Estimated by a model fitted to DFT

compound & functional & remark & ideal work of separation [J/m2] \\
\hline
Sr-terminated SrSnO$_{3}$(010) with a Pb(111) overlayer & surrogate r2SCAN+rVV10 & this method failed a lab check: a work of adhesion's change between two substrates & 0.6 \\
hexagonal CuS(0001)/tetragonal PdHg(101) interface & surrogate r2SCAN+rVV10 & - & 1.4 \\
hexagonal NiSb(10-11)/chalcopyrite MgGeAs$_{2}$(001) interface & surrogate r2SCAN+rVV10 & this method failed a lab check: work of separation & 1.9 \\
Td-WTe$_{2}$(001)/hexagonal Re(0001) interface & surrogate r2SCAN+rVV10 & - & 1.6 \\
Cmc21 Si2N2O(010) on P42/mnm FeF2(001) & surrogate r2SCAN+rVV10 & - & 2.4 \\
MoSi2-type OsAl$_{2}$(001)/chalcopyrite CuInTe$_{2}$(001) interface & surrogate r2SCAN+rVV10 & - & 1.5 \\
orthorhombic TaNi$_{3}$(100)/trigonal SrMg$_{2}$As$_{2}$(0001) interface & surrogate r2SCAN+rVV10 & this method failed a lab check: work of separation & 1.8 \\
orthorhombic InS(010)/rhombohedral CdCl$_{2}$(0001) interface & surrogate r2SCAN+rVV10 & - & 0.2 \\
cubic RuAl(100)/hexagonal V$_{2}$AlC(0001) interface & surrogate r2SCAN+rVV10 & - & 6.2 \\
tetragonal TaO$_{2}$(101)/β′-NbRu(111) interface & surrogate r2SCAN+rVV10 & - & 3.1 \\
hexagonal NbN(10-11)/perovskite PrScO$_{3}$(100) interface & surrogate r2SCAN+rVV10 & this method failed a lab check: work of separation & 2.6 \\
P-43m Cu3TaS4(100) on Fd-3m ZnAl2O4(100) & surrogate r2SCAN+rVV10 & - & 1.6 \\
tetragonal CoPt(001)/rhombohedral KPrS$_{2}$(10-14) interface & surrogate r2SCAN+rVV10 & this method failed a lab check: work of separation & 1.5 \\
Fd-3m PrMg2(110) on Pm-3m TmTl(110) & surrogate r2SCAN+rVV10 & - & 2 \\
orthorhombic Sb$_{2}$Se$_{3}$(100)/tetragonal BaTe$_{2}$(112) interface & surrogate r2SCAN+rVV10 & - & 0.3 \\
orthorhombic Sc$_{2}$Se$_{3}$(001)/cubic GaP(110) interface & surrogate r2SCAN+rVV10 & - & 1.2 \\
NaTl-type LiGa(111)/D03 LaMg$_{3}$(110) interface & surrogate r2SCAN+rVV10 & - & 1.2 \\
rhombohedral Bi$_{2}$Te$_{3}$(0001)/β-ZrMo$_{2}$O$_{8}$(20-1) interface & surrogate r2SCAN+rVV10 & - & 0.3 \\
cubic NbO(100)/orthorhombic V$_{3}$B$_{4}$(110) interface & surrogate r2SCAN+rVV10 & - & 5 \\
Fm-3m LaMg3(100) on I-42m Cu2WS4(001) & surrogate r2SCAN+rVV10 & this method failed a lab check: work of separation & 1.3 \\
tetragonal MgSiAs$_{2}$(001)/zinc-blende BeTe(100) interface & surrogate r2SCAN+rVV10 & - & 1.6 \\
hexagonal Ru(10-10)/triclinic Nb$_{2}$Se$_{9}$(001) interface & surrogate r2SCAN+rVV10 & this method failed a lab check: work of separation & 2.9 \\
hexagonal Ru(0001)/cubic Cu$_{3}$Au(100) interface & surrogate r2SCAN+rVV10 & - & 4.1 \\
CuAu(101) on AlF3(01−12) (rhombohedral trifluoride structure) & surrogate r2SCAN+rVV10 & this method failed a lab check: a work of adhesion's change between two substrates & 0.4 \\